Values estimated by a neural network for real and hypothetical materials (not simulated directly).

compound & symmetry & method & result \\
\hline
La4Sb2PTe & P2/m & ML-r2SCAN+rVV10 & rms band velocity at the Fermi level 6.34 ×10⁵ m/s \\
low albite (NaAlSi3O8) & - & ML-DFT (r2SCAN) & infrared intensity IIR of the strongest IR-active phonon 1334 km/mol \\
Mn4Co2GeSi & P-4m2 & ML-DFT (r2SCAN) & spin polarization of the current 84 % \\
Li2SiSbIr4 & P1 & ML-DFT (r2SCAN) & reflectance at a wavelength of 550 nm 48.4 % \\
YSc2Ru2 & I4/mmm & ML-DFT (r2SCAN) & interband ε2 at 1 eV 28.6 \\
KAu4Al2 & I4/mcm & ML-DFT (r2SCAN) & stiffness coefficient c13 55 GPa \\
NbMnInGa & F-43m & ML-DFT (r2SCAN) & logarithmic volume derivative of the magnetic moment 1.09 \\
Mg3OsO6 & Cmcm & ML-DFT (r2SCAN) & interband ε2 at 3 eV 2.35 \\